A fitted model's guesses.

[ML-HSE06 with spin–orbit coupling] In0.875Al0.125As0.125P0.875/CdS on InAs(001) (remark: this method failed a lab check): electron barrier from the first layer into the second = -0.16 eV
[ML-HSE06 with spin–orbit coupling] InxGa1−xAs (x = 0.4375)/MgS heterostructure on a (001) InP substrate (remark: this method failed a lab check): electron barrier from the first layer into the second = 1.16 eV
[ML-HSE06 with spin–orbit coupling] Al0.1875Ga0.8125As0.3125Sb0.6875/AlAs1−xSbx (x = 0.875) heterostructure on a (001) GaAs substrate (remark: this method failed a lab check): electron barrier from the first layer into the second = -0.29 eV
[ML-HSE06 with spin–orbit coupling] InxGa1−xAs (x = 0.5)/InP1−xSbx (x = 0.125) heterostructure on a (001) InP substrate (remark: this method failed a lab check): electron barrier from the first layer into the second = 0.20 eV
[ML-HSE06 with spin–orbit coupling] InAs/In0.6875Al0.3125As on GaAs(110) (remark: this method failed a lab check): electron barrier from the first layer into the second = 0.43 eV
[ML-HSE06 with spin–orbit coupling] AlxGa1−xP (x = 0.25)/GaAs1−xPx (x = 0.75) heterostructure on a (001) Ge substrate (remark: this method failed a lab check): electron barrier from the first layer into the second = 0.17 eV
[ML-HSE06 with spin–orbit coupling] InxGa1−xP (x = 0.875)/AlAs1−xSbx (x = 0.5625) heterostructure on a (110) GaAs0.125P0.875 substrate (remark: this method failed a lab check): electron barrier from the first layer into the second = -0.10 eV
[ML-HSE06 with spin–orbit coupling] In0.125Al0.5Ga0.375N/Al0.3125Ga0.6875N on GaN(10−10) (remark: this method failed a lab check): electron barrier from the first layer into the second = 0.15 eV
[ML-HSE06 with spin–orbit coupling] HgxMg1−xS (x = 0.125)/GaP heterostructure on a (001) GaP substrate (remark: this method failed a lab check): electron barrier from the first layer into the second = 0.30 eV
[ML-HSE06 with spin–orbit coupling] ZnxMg1−xTe (x = 0.75)/GaSb heterostructure on a (001) Al0.125Ga0.875Sb substrate (remark: this method failed a lab check): electron barrier from the first layer into the second = -0.63 eV
[ML-HSE06 with spin–orbit coupling] AlP/Al0.25Ga0.75As0.875P0.125 heterostructure on a (001) Si0.75Ge0.25 substrate (remark: this method failed a lab check): electron barrier from the first layer into the second = 0.56 eV
[ML-HSE06 with spin–orbit coupling] AlxGa1−xSb (x = 0.8125)/In0.9375Al0.0625As0.4375Sb0.5625 heterostructure on a (001) GaAs substrate (remark: this method failed a lab check): electron barrier from the first layer into the second = -0.39 eV
[ML-HSE06 with spin–orbit coupling] InxGa1−xAs (x = 0.5)/AlAs1−xSbx (x = 0.875) heterostructure on a (110) GaSb substrate (remark: this method failed a lab check): electron barrier from the first layer into the second = 1.46 eV
[ML-HSE06 with spin–orbit coupling] GaAs1−xSbx (x = 0.375)/InxAl1−xP (x = 0.5625) heterostructure on a (001) Al0.0625Ga0.9375As substrate (remark: this method failed a lab check): electron barrier from the first layer into the second = 0.08 eV
[ML-HSE06 with spin–orbit coupling] Si1−xGex (x = 0.90625)/GaAs1−xSbx (x = 0.25) heterostructure on a (001) In0.3125Ga0.6875As substrate (remark: this method failed a lab check): electron barrier from the first layer into the second = 0.07 eV
[ML-HSE06 with spin–orbit coupling] ZnxCd1−xS (x = 0.25)/GaAs1−xPx (x = 0.6875) heterostructure on a (001) InP substrate (remark: this method failed a lab check): electron barrier from the first layer into the second = 0.27 eV
[ML-HSE06 with spin–orbit coupling] GaAs1−xSbx (x = 0.375)/In0.5Al0.5P0.5Sb0.5 heterostructure on a (001) InAs0.1875P0.8125 substrate (remark: this method failed a lab check): electron barrier from the first layer into the second = 0.59 eV
[ML-HSE06 with spin–orbit coupling] AlxGa1−xN (x = 0.625)/In0.1875Al0.5625Ga0.25N heterostructure on a (0001) GaN substrate (remark: this method failed a lab check): electron barrier from the first layer into the second = -0.67 eV
[ML-HSE06 with spin–orbit coupling] Al0.6875Ga0.3125P/Al0.5Ga0.5As0.25P0.75 on Ge(110) (remark: this method failed a lab check): electron barrier from the first layer into the second = 0.17 eV
[ML-HSE06 with spin–orbit coupling] AlAs0.4375P0.5625/Al0.125Ga0.875As0.9375Sb0.0625 on GaAs(001) (remark: this method failed a lab check): electron barrier from the first layer into the second = 0.23 eV
[ML-HSE06 with spin–orbit coupling] Hg0.0625Zn0.9375S0.875Se0.125/HgxZn1−xS (x = 0.125) heterostructure on a (001) ZnS0.9375Se0.0625 substrate (remark: this method failed a lab check): electron barrier from the first layer into the second = -0.17 eV
[ML-HSE06 with spin–orbit coupling] In0.125Al0.125Ga0.75Sb/InAs0.875Sb0.125 on In0.3125Al0.6875Sb(110) (remark: this method failed a lab check): electron barrier from the first layer into the second = -0.88 eV
[ML-HSE06 with spin–orbit coupling] Al0.75Ga0.25P/GaSb on Ge(110) (remark: this method failed a lab check): electron barrier from the first layer into the second = 0.00 eV
[ML-HSE06 with spin–orbit coupling] GaSb/AlxGa1−xAs (x = 0.625) heterostructure on a (110) GaAs substrate (remark: this method failed a lab check): electron barrier from the first layer into the second = 0.34 eV